## Ga6 Lu4 O15 (C2/c, no. 15)
ML-r²SCAN results
electronic part of the relative permittivity at the r²SCAN level: 3.63

## Al1 Cu1 Se4 Zr1 (I-4, no. 82)
ML-r²SCAN results
electronic part of the relative permittivity (ε_el): 7.08

## Cu1 In1 Se4 Ti1 (I-4, no. 82)
ML-r²SCAN results
electronic part of the relative permittivity at the r²SCAN level: 8.9

## Ga1 H1 O4 Pd1 (Imma, no. 74)
ML-r²SCAN results
electronic part of the relative permittivity (ε_el): 6.21

## orthorhombic BaCu2Se2
ML-r²SCAN results
electronic part of the relative permittivity (ε_el): 9.1

## Rb2NaInAs2 (Ibam)
ML-r2SCAN and r2SCAN+rVV10 results
electronic part of the relative permittivity (ε_el): 6.71

## La4RhCr3O12 (P-1)
ML-r2SCAN+U and HSE06 results
electronic part of the relative permittivity (ε_el): 5.36

## CoSb2O6 (P42/mnm)
ML-r2SCAN+U and HSE06 results
electronic part of the relative permittivity (ε_el): 4.10